Estimates from a network trained on simulations

We ran ML-r²SCAN on amorphous SiO₂/HfO₂ with a mixed-oxide dipole layer (75% Bi, 25% Te) (remark: a learned potential made the glass; this method failed a lab check; the HfO2 is largely crystalline) and found that its ΔVt is -0.699 V.